Estimates, from a fitted model

Columns: ML-estimated band gap [electron-volts]; ML-estimated melting point [kelvin]; ML-estimated zero-frequency dielectric constant; ML-estimated tensile modulus [GPa]; ML-estimated formation enthalpy [eV/atom]
Li0.1Na0.9F 10.90 1100 5.7 71 -3.0
BiPb0.9C0.1IO2 2.43 1000 36 49 -1.2
tin phosphide (SnP2) 0.88 930 23 80 -0.13
Na1.3Li0.7Sn2Hg3S8 2.37 920 13 36 -0.60
Ge0.98Ga0.02 0.70 920 17 100 0.00
Na3Be3InSn3P8 1.36 1000 15 69 -0.35
SnSe0.3S0.7 1.02 1100 30 49 -0.51
Rb2Zr0.94Sc0.06Sn3O9 3.97 1800 15 160 -2.4
zinc tungsten molybdenum oxide (ZnW0.85Mo0.15O4) 3.43 1400 16 130 -2.1
barium zinc oxide (BaZn2O3) 3.78 1800 17 120 -2.2
LiScMn2O6 1.55 1700 23 220 -2.5
cobalt mercury iodide (Co0.05Hg0.95I) 2.09 530 15 20 -0.31
Y2SrSi2O8 6.76 2100 10 150 -3.6
Li2SiTeO6 5.12 1300 10 160 -2.2
Sr2Ni0.22Ba0.78TeO6 3.52 2000 14 120 -2.5
NdTl10Sb3Se14 1.12 780 37 26 -0.45
TmCu3Se3 0.90 1400 16 72 -0.9
Ga0.5B0.5N 4.84 1800 10 400 -0.9
Sr3In2N4 1.50 1500 18 120 -0.63
IBr3 1.80 340 5.0 14 -0.16
tetragonal YSrSe2F [P4/nmm] 2.44 1700 18 80 -2.8
Ag2Te0.99Se0.01 0.05 1200 21 40 -0.12
SiSn3S5 2.02 920 22 37 -0.58
Tb0.02Er0.98AsO4 5.78 1900 9 160 -2.7
Ag9LaB3As3S18 1.99 930 12 36 -0.38
Na1.96H0.04Nb4Se4O19 3.56 1100 26 80 -2.0
tetragonal Cu2CdGe0.3Sn0.7Se4 [I-42m] 0.99 1000 13 58 -0.43
potassium sodium rhenium fluoride (K2NaReF7) 3.27 890 6.1 43 -2.8
gallium silver selenide (GaAg5Se4) 1.02 1100 13 39 -0.27
holmium gallium tungsten oxide (HoGaWO6) 3.79 1800 19 190 -2.8
Zn2AgGaS4 2.81 1500 8 76 -0.8
Rb2S0.5Se0.5 2.40 1000 6.1 19 -1.3